1. Ba2Ni(PO4)2 [P21/c]: ML-r2SCAN+U (remark: without LO-TO splitting) top optical phonon 1137 cm-1
2. SiSeF8 [P212121]: ML-r2SCAN (remark: without LO-TO splitting) top optical phonon 876 cm-1
3. MgZnIr2O6 [R3]: ML-r2SCAN (remark: without LO-TO splitting) top optical phonon 658 cm-1
4. Ca2Nd2O2S3 [C2/m]: ML-r2SCAN (remark: without LO-TO splitting) top optical phonon 511 cm-1
5. Bi3IrO7 [P-1]: ML-PBEsol+U (remark: without LO-TO splitting) top optical phonon 675 cm-1
6. Cu2NiTiO4 [C2/m]: ML-r2SCAN (remark: without LO-TO splitting) top optical phonon 705 cm-1
7. LiErGe [P-62m]: ML-r2SCAN (remark: without LO-TO splitting) top optical phonon 405 cm-1
8. Zn2MoRuSe2O12 [P312]: ML-r2SCAN (remark: without LO-TO splitting) top optical phonon 783 cm-1